# ML estimates for materials that may not exist (not calculations)

We ran ML-DFT-r2SCAN on ScVP (Pmc2$_1$) and found that its cohesive energy E$_c$ is 5.16 eV atom⁻¹. We ran ML-r²SCAN+rVV10 on Sr$_2$AgP (Cmcm) and found that its cohesive energy E$_c$ is 3.43 eV atom⁻¹. When Zn$_3$Ga$_8$Cu$_2$Re$_{16}$Ag$_4$ (Cm) is calculated with ML-DFT-r2SCAN, the cohesive energy E$_c$ is 5.11 eV atom⁻¹. When Ir$_6$BeZnGa$_4$ (P4mm) is calculated with ML-DFT-r2SCAN, the cohesive energy E$_c$ is 5.39 eV atom⁻¹. We ran ML-DFT-r2SCAN on BaLi$_{10}$Np$_2$O$_{16}$ (P2$_1$/m) and found that its cohesive energy E$_c$ is 4.86 eV atom⁻¹. We ran ML-DFT-r2SCAN on La$_3$TiCu$_7$Si (P2/m) and found that its cohesive energy E$_c$ is 4.30 eV atom⁻¹. We ran ML-DFT-r2SCAN on Mg2Zr3PdIr2Al (Amm2) and found that its cohesive energy E$_c$ is 5.46 eV atom⁻¹. When Zr$_7$Tc$_7$S$_3$O$_3$ (P$\bar{3}$m1) is calculated with ML-DFT-r2SCAN, the cohesive energy E$_c$ is 6.51 eV atom⁻¹.